A fitted model's guesses for materials that may not exist:

1. Cu2SO4F (C2, monoclinic): ML-r2SCAN+rVV10 plasma energy ħω_p 1.1 eV
2. Cu12In5Zn3Al4Sc4 (P-6m2, hexagonal): ML-r2SCAN plasma energy ħω_p 3.9 eV
3. Ni4Ca3 (P2/c, monoclinic): ML-r2SCAN plasma energy ħω_p 2.4 eV
4. RhHf (Pm-3m): ML-r2SCAN, from the Fermi surface average plasma frequency ωp 7.2 eV
5. Sc2B9Ir12Pd3 (Pm-3m): ML-r2SCAN plasma energy ħω_p 3.2 eV
6. CuMnSrGe2 (Cm, monoclinic): ML-r2SCAN plasma energy ħω_p 2.9 eV
7. Ag2Ca3As4 (C2/m, monoclinic): ML-r2SCAN plasma energy ħω_p 1.7 eV
8. Au18Fe3Al31Zr8Y (Pm, monoclinic): ML-r2SCAN plasma energy ħω_p 2.4 eV
9. RhMo4B4 (P-4m2, tetragonal): ML-r2SCAN plasma energy ħω_p 3.8 eV
10. Pt3La (R-3m, rhombohedral): ML-r2SCAN plasma energy ħω_p 3.0 eV
11. LaZrCuMg (F-43m): ML-r2SCAN plasma energy ħω_p 3.1 eV
12. Ru3Gd2 (Fdd2, orthorhombic): ML-r2SCAN plasma energy ħω_p 2.2 eV
13. Pd9Ta2S (P4/mmm, tetragonal): ML-r2SCAN plasma energy ħω_p 2.5 eV
14. Ni4SrP3 (P4/mmm, tetragonal): ML-r2SCAN plasma energy ħω_p 4.7 eV
15. La2Pt4AgAu3 (P-4m2): ML-r2SCAN plasma energy ħω_p 3.5 eV
16. Cu2NiSr6 (Pnnm, orthorhombic): ML-r2SCAN plasma energy ħω_p 2.0 eV
17. MoNb15O41 (C2, monoclinic): ML-r2SCAN plasma energy ħω_p 0.6 eV
18. CaAmPO (R-3m, rhombohedral): ML-r2SCAN plasma energy ħω_p 1.3 eV
19. V3N2 (R-3c, rhombohedral): ML-r2SCAN, from the Fermi surface average plasma frequency ωp 3.5 eV
20. Sc2Mn2Ge2C (C2/m): ML-r2SCAN plasma energy ħω_p 2.3 eV
21. ZnLa3Ge (P-1, triclinic): ML-r2SCAN plasma energy ħω_p 1.9 eV
22. In3Ni2Co (Cmmm, orthorhombic): ML-r2SCAN plasma energy ħω_p 4.2 eV
23. NiCa2 (C2/m, monoclinic): ML-r2SCAN plasma energy ħω_p 2.8 eV
24. SnNiIn (Pnma, orthorhombic): ML-r2SCAN plasma energy ħω_p 5.6 eV